Properties predicted by machine learning for possibly hypothetical materials (not first-principles results)

Calculations on Zr3MgN (space group Cmcm) with ML-GGA-PBEsol yield a predicted E_gap of 0.00 eV.
With ML-r²SCAN+rVV10, we obtain for CdAl2SiSb4 (space group I-42m) a predicted E_gap of 1.10 eV.
Calculations on Sc2Ti3B10 (space group P6/mmm) with ML-r²SCAN yield a predicted E_gap of 0.00 eV.
With ML-r²SCAN+U, we obtain for Cu3Si2Ta2O12 (space group Pn-3) a predicted E_gap of 2.37 eV.